{"formula": "1L Bi2Te3/In(001)", "xc": "ML-r2SCAN+rVV10 with HSE06 band edges", "remark": "this method failed a lab check", "E_c − E_F at the interface [eV]": -0.75}
{"formula": "YAlSe3", "sg": "Im-3", "case": "neutral Se vacancy, μ_Se at the Se-rich limit", "xc": "ML-r2SCAN", "defect formation enthalpy ΔH_f [eV]": 3.35}
{"formula": "Ga2NbI4Cl2", "sg": "I4/mmm", "xc": "ML-r2SCAN+rVV10", "electron effective mass [m_0]": 2.06}
{"formula": "Gd2CdSe4", "sg": "Fd-3m", "xc": "ML-r2SCAN", "ε(0)": 14.5}
{"formula": "cubic RuSe2(100) grown on tetragonal CuInS2(110)", "xc": "ML-r2SCAN+rVV10 with HSE06 band edges", "valence band offset ΔE_v (positive if lower in CuInS2) [eV]": -0.40}
{"formula": "MgIn2SiN4", "sg": "P42/nmc", "case": "neutral In vacancy, μ_In at the In-rich limit", "xc": "ML-r2SCAN", "defect formation enthalpy ΔH_f [eV]": 5.58}
{"formula": "Sr6Se5S", "sg": "C2/m", "case": "(40-1) surface, from the bulk band edges", "xc": "ML-r2SCAN", "ionization potential [eV]": 4.80}
{"formula": "InAlP (37.5% In)/AlGaAs (12.5% Al) interface, coherently strained to (110)-oriented In0.25Ga0.75As", "xc": "ML-HSE06+SOC", "remark": "this method failed a lab check", "valence band offset ΔE_v (positive if lower in Al0.125Ga0.875As) [eV]": -0.70}